Machine-learning estimates, not calculations

| crystal | space group | case | method | result |
|---|---|---|---|---|
| monoclinic HfO2 | - | complex of Sn on the Hf sublattice and Ni at an interstitial site at nearest-neighbour separation | ML-HSE06 | binding energy (positive if they attract) (Sn_Hf(0) + Ni_i(+1) → Sn_Hf–Ni_i(+1)) 0.2 eV |
| monoclinic ZrO2 | P21/c | nearest-neighbor pair of a Ni atom at an interstitial site and Mg substituting for Zr | ML-predicted HSE06 | energy gain upon Mg_Zr(0) + Ni_i(+2) → Mg_Zr–Ni_i(+2) 0.98 eV |